# A fitted model's guesses for materials that may not exist

With ML-r2SCAN and r2SCAN+rVV10, we obtain for Ag3NbTe2Se2 (Cmm2, no. 35) an ε_∞ of 6.43.